Surrogate-model predictions

compound & space group & case & functional & binding energy (positive if they attract) (Mg_Si(-2) + S_C(+2) → Mg_Si–S_C(0)) [eV] \\
\hline
4H-SiC & P63mc & Mg_Si-S_C pair & ML-predicted HSE06 & 2.67 \\